Estimates for ideal, clean interfaces

We ran ML-predicted r2SCAN+rVV10 on PdSb2(100) (Pa-3) on top of BP(100) (F-43m) (remark: this method failed a lab check: work of separation) and found that its work per unit area to separate the interface into two free surfaces is 2.2 J/m².

When MnIr(112) (P4/mmm) on top of K3Sb(0001) (P63/mmc) is calculated with ML-predicted r2SCAN+rVV10 (remark: this method failed a lab check: work of separation), the work per unit area to separate the interface into two free surfaces is 1.3 J/m².

We ran ML-predicted r2SCAN+rVV10 on Pnnm CuSe2(101) on Imma BaAg2(011) and found that its work per unit area to separate the interface into two free surfaces is 1.5 J/m².

When Fm-3m TaN(100) on Pnnm CuSe2(101) is calculated with ML-predicted r2SCAN+rVV10, the work per unit area to separate the interface into two free surfaces is 1.9 J/m².

We ran ML-predicted r2SCAN+rVV10 on HfH2(112) (I4/mmm) on top of Sn(110) (I41/amd) and found that its work per unit area to separate the interface into two free surfaces is 1.8 J/m².

When Cu(111) (Fm-3m) on top of BiOF(001) (P4/nmm) is calculated with ML-predicted r2SCAN+rVV10 (remark: this method failed a lab check: work of separation), the work per unit area to separate the interface into two free surfaces is 0.7 J/m².

When CuInO2(01-12) (R-3m) on top of B6P(0001) (R-3m) is calculated with ML-predicted r2SCAN+rVV10, the work per unit area to separate the interface into two free surfaces is 3 J/m².

We ran ML-predicted r2SCAN+rVV10 on C2/m GaTe(20-1) on Pmc21 AlGaN2(010) [wurtzite (10-10)] and found that its work per unit area to separate the interface into two free surfaces is 0.3 J/m².

We ran ML-predicted r2SCAN+rVV10 on YGe3(001) (Cmcm) on top of TaN(10-11) (P-6m2) and found that its work per unit area to separate the interface into two free surfaces is 3.1 J/m².

When Rb2CaH4(001) (I4/mmm) on top of ScAlN2(010) (Pmc21) [wurtzite (10-10)] is calculated with ML-predicted r2SCAN+rVV10, the work per unit area to separate the interface into two free surfaces is 0.7 J/m².

When Ag(111) (Fm-3m) on top of Zr(0001) (P63/mmc) is calculated with ML-predicted r2SCAN+rVV10, the work per unit area to separate the interface into two free surfaces is 2.9 J/m².

We ran ML-predicted r2SCAN+rVV10 on Pt2Si3(0001) (P63/mmc) on top of SrWO4(112) (I41/a) (remark: this method failed a lab check: work of separation) and found that its work per unit area to separate the interface into two free surfaces is 0.8 J/m².